# Properties predicted by machine learning for materials that may not exist

With ML-r2SCAN+rVV10, we obtain for C16H19FO3S (#1) an electron effective mass of 8 m_0.
With ML-HSE06 with spin–orbit coupling, we obtain for In0.3125Al0.6875P/In0.4375Al0.1875Ga0.375As on GaAs(001) (remark: this method failed a lab check) a conduction band step from In0.3125Al0.6875P to In0.4375Al0.1875Ga0.375As of -0.2 eV.
With ML-r2SCAN+U and HSE06, we obtain for FeGeF7 (#2) a total (electronic + ionic) dielectric constant of 7.
With ML-r2SCAN+rVV10, we obtain for monolayer ZrS2 in contact with As(01-12) an unrelaxed interfacial cleavage energy of 0.4 J m-2.